K4RbLi2Gd2H13 in I-4m2
functional: ML-r²SCAN+rVV10
bulk modulus B: 21.6 GPa

CaNi5Sn in P63/mmc
functional: ML-r²SCAN
bulk modulus B: 129 GPa